La2NiRh (10-1) surface [#11] / ML-RPBE / RPBE adsorption energy of S: -2.76 eV
a-SiO2/a-HfO2 heterostructure with a ternary oxide interlayer of 50 cation% Lu and 50 cation% W / ML-DFT-r2SCAN (remark: a learned potential made the glass; this method failed a lab check; the HfO2 is largely crystalline) / threshold voltage shift ΔVth: -0.099 V